Neural-network predictions for known or invented materials (not simulated directly).

Q: What does ML-r2SCAN give for Be in Co at 600 K?
A: The Gibbs energy of GB segregation is -0.32 eV.

Task: estimate the ML-r2SCAN+rVV10 result for 1L-Sb2Te3 supported on CuZn(110).
Answer: energy per unit area to separate the interface into unrelaxed slabs 0.82 J/m²

Task: estimate the ML-r2SCAN+rVV10 result for P-6m2 GaSe(0001) on P42/nmc ZrO2(100) (remark: this method failed a lab check).
Answer: W_sep 0.42 J/m²

Task: estimate the ML-r2SCAN result for the amorphous HfO2–crystalline ReHf interface (remark: a learned potential made the glass).
Answer: work per unit area to separate the interface without relaxation 4.22 J/m²

Q: What does ML-r2SCAN+rVV10 give for CaMn3Br8 (space group C222_1, no. 20)?
A: The valence-band hole effective mass is 3.6 m0.

Task: estimate the ML-GW (G0W0@r2SCAN) result for RbAgCl2 (space group Cmcm, no. 63).
Answer: predicted VBM–CBM gap 4.45 eV

Q: What does ML-r2SCAN give for Ca4Y2Zn15Ir5Pd10 (space group Pmmm)?
A: The formation enthalpy is -0.58 eV per atom.

Task: estimate the ML-r2SCAN+rVV10 result for SrEr2Se4 (space group Pnma).
Answer: me* 0.48 m0

Task: estimate the ML-r2SCAN+rVV10 with HSE06 band edges result for R32 Ni3Se2(01-12) on Pna21 ZnSiN2(010) (remark: this method failed a lab check).
Answer: ΦBn 2.55 eV

Task: estimate the ML-r2SCAN result for amorphous As20S55Se18Si7 (remark: a learned potential made the glass).
Answer: static dielectric constant ε0 6.95

Task: estimate the ML-r2SCAN+rVV10 result for KNaSr8Si2S8 (space group P-1, no. 2) (remark: without LO-TO splitting).
Answer: highest optical phonon frequency at Γ 374 1/cm

Task: estimate the ML-r2SCAN result for Al35O3N33 (space group P3m1, no. 156).
Answer: predicted VBM–CBM gap 3.82 eV